compound & space group & system & method & remark & result \\
\hline
MgCd$_2$Se$_2$S & Cmc2$_1$ & substitutional Sb on the Se site & ML-r2SCAN+rVV10 with HSE06 band edges & further charges may be stable & transition level above valence band (0/-1) 1.36 eV \\
InGaSe3 & Pnma & (001) surface & ML-r2SCAN meta-GGA & - & ionization potential 6.19 eV \\
fcc platinum & - & isolated Ca solute atom & ML-r2SCAN meta-GGA & - & heat of solution from its element -2.30 eV \\
zirconium(IV) oxide & P-3m1 & neutral vacant Zr site, Zr-rich & ML-r2SCAN+rVV10 & - & formation energy 15.26 eV \\